Compound & Space group & Case & Functional & Remark & Result \\
\hline
WS2 & P63/mmc, hexagonal & substitutional P impurity at the S site (P_S), in the growth that favours it most & ML-r2SCAN+rVV10 with HSE06 band edges & further charges may be stable & defect formation energy E^f for a mid-gap Fermi level 0.45 eV \\
Hf2ON2 & P1, triclinic & substitutional Fe impurity at the Hf site (Fe_Hf), in the growth that favours it most & ML-r2SCAN with HSE06 band edges & further charges may be stable & defect formation energy E^f for a mid-gap Fermi level 3.17 eV \\
GeS & P42/m, tetragonal & Ni at an interstitial site (Ni_i) & an ML model of the study of a defect (r2SCAN, against HSE06's band edges) & further charges may be stable & E_form (mid-gap Fermi level, growth conditions favoring the defect) 1.35 eV \\
Si2ON2 & Cmc21 & P on Si's site & an ML model of the study of a defect (r2SCAN, against HSE06's band edges, with one trapped carrier's self-interaction removed) & further charges may be stable & E_form (mid-gap Fermi level, growth conditions favoring the defect) 1.33 eV \\
GeF3 & P-3c1, trigonal & native F interstitial (F_i), in the growth that favours it most & ML-r2SCAN with HSE06 band edges & further charges may be stable & defect formation energy E^f for a mid-gap Fermi level 1.04 eV \\
HgC2NH8Br3 & P21/m, monoclinic & Li at an interstitial site (Li_i), in the growth that favours it most & ML-r2SCAN with HSE06 band edges & further charges may be stable & defect formation energy E^f for a mid-gap Fermi level 0.43 eV \\
Sn3Ge5S12 & P21, monoclinic & Sn antisite on the S site (Sn_S), in the growth that favours it most & ML-r2SCAN with HSE06 band edges & further charges may be stable & defect formation energy E^f for a mid-gap Fermi level 1.76 eV \\
La2WO6 & P212121, orthorhombic & substitutional Cl impurity at the O site (Cl_O), in the growth that favours it most & ML-r2SCAN with HSE06 band edges & further charges may be stable & defect formation energy E^f for a mid-gap Fermi level 0.25 eV \\
Zn7P10 & Fdd2, orthorhombic & substitutional O impurity at the P site (O_P), in the growth that favours it most & ML-r2SCAN with HSE06 band edges & further charges may be stable & defect formation energy E^f for a mid-gap Fermi level 1.68 eV \\
Ba3GeO5 & I4/mcm & As on Ge's site, in the growth that favours it most & ML-r2SCAN with HSE06 band edges & further charges may be stable & defect formation energy E^f for a mid-gap Fermi level -0.01 eV \\
Ba2GeO4 & I4/mmm, tetragonal & substitutional Rb impurity at the Ba site (Rb_Ba), in the growth that favours it most & ML-r2SCAN with HSE06 band edges & further charges may be stable & defect formation energy E^f for a mid-gap Fermi level 0.06 eV \\
CdInAsS & R3m, rhombohedral & substitutional Si impurity at the In site (Si_In), in the growth that favours it most & ML-r2SCAN+rVV10 with HSE06 band edges & further charges may be stable & defect formation energy E^f for a mid-gap Fermi level 0.13 eV \\
AlTeI & Pnma, orthorhombic & substitutional Ta impurity at the Al site (Ta_Al) & an ML model of the study of a defect (r2SCAN+rVV10, against HSE06's band edges, with one trapped carrier's self-interaction removed) & further charges may be stable & E_form (mid-gap Fermi level, growth conditions favoring the defect) 2.00 eV \\
PtIn6Ge2O9 & Fm-3m & Ti on Ge's site, in the growth that favours it most & ML-r2SCAN with HSE06 band edges & further charges may be stable & defect formation energy E^f for a mid-gap Fermi level 0.41 eV \\
EuMoO4F & P21/c & O on Eu's site, in the growth that favours it most & ML-r2SCAN with HSE06 band edges & further charges may be stable & defect formation energy E^f for a mid-gap Fermi level 4.28 eV \\
UC5O6N2H2 & C2/c & Si on N's site, in the growth that favours it most & ML-r2SCAN with HSE06 band edges & further charges may be stable & defect formation energy E^f for a mid-gap Fermi level 5.45 eV \\